Machine-learning estimates, not calculations

| formula | symmetry | system | theory | result |
|---|---|---|---|---|
| ZrO2 | - | Mo(i)(+4), tetragonal | ML-predicted r2SCAN | migration energy 2.5 eV |
| HfO2 | P21/c | Lu substituting Hf and migrating via a Hf vacancy with charge -5, monoclinic | surrogate r2SCAN | migration enthalpy 2.94 eV |